Machine-learning estimates, not calculations

formula	theory	remark	work of separation [J/m²]
P63/mmc VP(10-10) on Pca21 PtGeSe(010)	estimated r2SCAN+rVV10	this method failed a lab check: work of separation	1.1
Pm-3m CoGa(110) on I41/amd Zr9S2(101)	estimated r2SCAN+rVV10	-	3.3
film of Rh(001) on TiB(210)	estimated r2SCAN+rVV10	this method has passed no lab check, and failed one on pairs that react	5.4
TaNi2(110) covered by Ni3P(101)	estimated r2SCAN+rVV10	-	4.2
Ta2Ni(211) covered by SrRuO3(010)	estimated r2SCAN+rVV10	-	5.3
NiSi2(110) covered by Tb(10-10)	estimated r2SCAN+rVV10	-	3.5
Ti3B4(001) covered by Cu3Sn(100)	estimated r2SCAN+rVV10	-	2.8
ZnO(11-20) covered by Rh(100)	estimated r2SCAN+rVV10	this method failed a lab check: work of separation	2
CuAlSe2(103) covered by Be(10-11)	estimated r2SCAN+rVV10	this method failed a lab check: work of separation	1.3
RhSi(110) covered by MnSb(10-10)	estimated r2SCAN+rVV10	-	1.8
Im-3m W(110) on P42/mnm Ti2N(210)	estimated r2SCAN+rVV10	-	4.5
hexagonal CdS(11-20) covered by K2SnCl6(100)	estimated r2SCAN+rVV10	-	0.3
Fm-3m Pd(111) on P6222 TaGe2(10-11)	estimated r2SCAN+rVV10	-	3.8
Fm-3m GdSb(100) on Fm-3m CaS(100)	estimated r2SCAN+rVV10	this method failed a lab check: work of separation	0.7
Li(110) covered by LiPd(0001)	estimated r2SCAN+rVV10	-	2.5
V(110) covered by FeAl6(001)	estimated r2SCAN+rVV10	-	3.8
LiZnP(110) covered by CuGaSe2(101)	estimated r2SCAN+rVV10	-	0.7
Ho2O2Se(0001) covered by NiTe2(0001)	estimated r2SCAN+rVV10	this method failed a lab check: work of separation	0.5
Sr4P2O(101) covered by MgAg(111)	estimated r2SCAN+rVV10	this method failed a lab check: work of separation	1.3
GeAsSe(001) covered by CdP2(010)	estimated r2SCAN+rVV10	-	0.4
P-3m1 La2O3(0001) on Cmcm BaPdS2(010)	estimated r2SCAN+rVV10	-	0.7
Ti2InN(10-10) covered by Pd(100)	estimated r2SCAN+rVV10	-	3.1
trigonal La2O3(0001) covered by TaS3(10-2)	estimated r2SCAN+rVV10	this method failed a lab check: work of separation	0.5
BaGeF6(01-12) covered by Pt2Si(100)	estimated r2SCAN+rVV10	this method failed a lab check: work of separation	0.5
Mo5Ge3(101) covered by Ta6S(001)	estimated r2SCAN+rVV10	-	5
P-3m1 Ti2O(0001) on P63/mmc Li3P(10-10)	estimated r2SCAN+rVV10	this method failed a lab check: work of separation	1.7
Lu2O3(110) covered by ZrS3(001)	estimated r2SCAN+rVV10	-	0.6
BiFeO3(11-20) covered by YB6(110)	estimated r2SCAN+rVV10	this method failed a lab check: work of separation	2.8
MgAl2O4(100) covered by Mg2SiO4(101)	estimated r2SCAN+rVV10	-	2.4
P6/mmm HfB2(0001) on P21/m V2O5(001)	estimated r2SCAN+rVV10	this method failed a lab check: work of separation	4.8
Fm-3m YSb(100) on Fm-3m ZrN(100)	estimated r2SCAN+rVV10	-	1.1
film of Pd(111) on NiGe(111)	estimated r2SCAN+rVV10	this method has passed no lab check, and failed one on pairs that react	3.8